Estimated by a model fitted to DFT

formula & space group & case & method & remark & result \\
\hline
zinc-blende GaAs & - & P occupying one As site directly beside As at a site normally held by Ga & ML-HSE06 & shallow levels aren't counted & transition level below conduction band (+2/+1) 1.1 eV \\
monoclinic HfO2 & - & interstitial H next to interstitial Ni & ML-predicted HSE06 & - & binding energy evaluated at the host's own trapped hole's level -1.24 eV \\
ZrO2 & - & Se_O bound to a nearest-neighbour O vacancy carrying total charge +2, tetragonal & surrogate HSE06 & - & migration enthalpy 2 eV \\
HfSiO4 & I41/amd & vacancy of O next to interstitial Mn & ML-estimated HSE06 & shallow levels aren't counted & ε(+6/+5) referenced to the valence band edge 0.73 eV \\
Al2O3 & C2/m & Ta_Al–V_Al complex with charge -2, θ-phase & estimated HSE06 & - & diffusion barrier 2.77 eV \\
alpha-Ge & - & Bi on Ge's site next to Te on Ge's site & surrogate HSE06 & - & fixed-charge binding energy (q = +1) 0.33 eV \\
In2O3 & Ia-3 & Cd_In with a neighbouring V_In with charge -4, bixbyite & ML-predicted r2SCAN & - & long-range migration barrier 2.1 eV \\
wurtzite AlN & P63mc & Li at a site normally held by Al and one Sr atom in place of a host Al atom side by side & ML-estimated HSE06 & - & binding energy (Fermi level at the conduction band's bottom) -0.75 eV \\
cuprite Cu2O & - & N_int(+1) & ML-predicted r2SCAN & - & migration barrier 0.94 eV \\
wurtzite GaN & - & Sc on Ga's site next to interstitial Cu & estimated HSE06 & - & neutral binding energy 0.32 eV \\
HfZrO4 & Pc & nearest-neighbor pair of sodium at a hafnium site and sodium in place of one hafnium atom, an ordered alloy & ML-estimated HSE06 & shallow levels aren't counted & ε(-2/-4) above the valence band maximum 1.93 eV \\
rutile GeO2 & - & nearest-neighbour configuration of one Sc atom in place of a host Ge atom and a single Mn interstitial & surrogate HSE06 & - & binding energy (positive if they attract) (Sc_Ge(-1) + Mn_i(+2) → Sc_Ge–Mn_i(+1)) 1.29 eV \\
zinc-blende AlAs & F-43m & Be_Al-N_i pair & estimated HSE06 & - & binding energy in the neutral charge state 1.38 eV \\
ZnSe & F-43m & Ge hopping via vacancies, zinc-blende, on Zn's site, paired with a vacancy of Zn, charge 0 & estimated r2SCAN & - & migration energy 1.76 eV \\
rhombohedral perovskite LaAlO3 & - & Br_O-P_Al pair & surrogate HSE06 & - & charge-conserving binding energy for Br_O(+1) + P_Al(0) → Br_O–P_Al(+1) 0.57 eV \\
3C-SiC & - & substitutional Zr on the Si sublattice diffusing with a Si vacancy with charge -1 & estimated r2SCAN & - & migration barrier 4.1 eV \\
TiO2 & I41/amd & F_O bound to a nearest-neighbour O vacancy in the +3 charge state, anatase & ML-predicted HSE06 & - & rate-limiting migration barrier 1.39 eV \\
cubic Sc2O3 & Ia-3 & As substituting for Sc next to a single Ge atom replacing Sc & estimated HSE06 & - & energy lowering upon pairing, As_Sc(0) + Ge_Sc(-1) → As_Sc–Ge_Sc(-1) 0.61 eV \\
CaF2 & Fm-3m & Mg on the Ca site paired with a C interstitial & ML-predicted HSE06 & - & binding energy (positive if they attract) (Mg_Ca(0) + C_i(+2) → Mg_Ca–C_i(+2)) 0.86 eV \\
BeO & P63mc & W on the Be site paired with a Be vacancy in charge state 0, wurtzite & ML-predicted r2SCAN & - & migration barrier 2.77 eV \\
crystalline InGaZnO4, with Ga and Zn ordered in rows & - & Zn substituting for Ga as a nearest neighbour of the Na-on-In substitution & surrogate HSE06 & shallow levels aren't counted & distance of the 0/-1 level below the conduction band 2.34 eV \\
2H-WSe2 & - & one Ge atom in place of a host W atom immediately neighbouring F occupying one Se site & ML-HSE06 & - & binding energy of the pair in charge state -1 1.56 eV \\
TiSi2 & - & vacancy-mediated Pt_Si (V_Si partner), C54 & ML-estimated r2SCAN & - & hopping barrier for long-range diffusion 1.45 eV \\
ZrSiO4 & I41/amd & complex of one H atom in an interstitial position and an extra Fe atom between lattice sites at nearest-neighbour separation & ML-predicted HSE06 & shallow levels aren't counted & +4/+3 ionization level above the VBM 0.9 eV \\
rutile SnO2 & - & Hf on Sn's site next to S on O's site & surrogate HSE06 & - & binding energy for all-neutral constituents -0.13 eV \\
diamond cubic Si & Fd-3m & nearest-neighbour pair of the In_Si substitutional defect and a single Zn atom replacing Si & estimated HSE06 & - & binding energy for In_Si(0) + Zn_Si(0) → In_Si–Zn_Si(0) 1.47 eV \\
wurtzite ZnO & P63mc & interstitial Cl and one C atom in place of a host O atom side by side & ML-HSE06 & shallow levels aren't counted & +2/+1 ionization level above the VBM 0.55 eV \\
β-Ga2O3 & - & nearest-neighbor pair of an extra, interstitial carbon atom and boron at a gallium site & ML-HSE06 & - & binding energy associated with B_Ga(+1) + C_i(+2) → B_Ga–C_i(+3) 1.32 eV \\
orthorhombic Si2N2O & - & Ag_Si-V_Si pair & surrogate HSE06 & - & binding energy (positive if they attract) (Ag_Si(-1) + v_Si(-2) → Ag_Si–v_Si(-3)) 1.24 eV \\
cubic diamond (C) & - & extra N atom between lattice sites and B occupying one C site side by side & estimated HSE06 & - & energy lowering upon pairing, B_C(-1) + N_i(0) → B_C–N_i(-1) 0.28 eV \\
quartz (SiO2) & P3221 & V_Si vacancy beside N replacing an O atom & estimated HSE06 & - & pair binding energy (N_O(+1) + v_Si(0) → N_O–v_Si(+1)) 4.84 eV \\
MgO & Fm-3m & complex of As substituting for Mg and substitutional Te on the O site at nearest-neighbour separation & ML-estimated HSE06 & shallow levels aren't counted & transition level for +2/+1 relative to the VBM 2.52 eV \\